Estimates, from a fitted model

Columns: ML-estimated thermal expansion coefficient [10⁻⁶/K]; ML-estimated Youngs modulus [GPa]; ML-estimated formation enthalpy per atom [eV/atom]; ML-estimated bulk modulus [GPa]
Mn0.97Mg0.02Sr0.01Si0.2Ge0.8O3, 7.7 134 -2.2 126
Al2Si, 14.5 91 0.00 77
Co2Ag2As2O7, 12.1 77 -1.2 82
DyCu2NiAg3, 15.6 105 -0.13 108
Lu2CuO4, 11.7 184 -3.0 151
SbB2, 8.9 171 0.12 95
Cu2Al0.01Ge0.99Se3, 9.4 62 -0.30 59
neodymium digermanate (Nd2Ge2O7), 8.2 148 -2.9 133
Li0.15Cs0.85F, 35.2 26.4 -2.9 25.3
Ca3Zn2Si2N6, 8.4 183 -1.1 132
K0.4Rb0.6NaEuTaO5, 11.8 110 -2.9 81
NiZrMo3O12, 6.1 92 -2.2 78
Cu2Ga0.04Ge0.96Se3, 9.5 56 -0.30 48.6
Nd4Ge3O12, 8.6 144 -3.0 129
LuGaO3, 8.0 224 -3.1 187
Nd0.01Yb0.99PO4, 6.8 184 -3.3 146
AlHSeTi3, 10.8 185 -0.73 121
MnPr2O4, 10.8 148 -3.2 131
Sr2CdN2, 13.8 92 -0.55 67
Nb0.9Rh0.1 (Im-3m), 7.9 142 -0.12 192
DyCoO4 (I41/amd), 6.9 144 -2.2 138
Zn1.2Cu0.8, 18.7 148 -0.13 122
Sr3YbTeBiO9, 9.1 145 -2.6 125
Na0.98Fe0.65Co0.35O2, 10.2 171 -1.7 139
CoPbS2, 13.8 62 -0.46 53
MgSn2, 21.2 43.7 -0.14 42.1
FeGa6, 15.3 139 -0.14 84
Zr0.95Hf0.05C0.91, 6.9 396 -1.1 222
Na2HC5Cl4, 34.2 17.1 -0.54 14.2
Al0.9Ga0.1N, 4.1 307 -1.6 206
Ge0.522Al0.522Ni0.904Pt0.048, 15.0 136 -0.49 156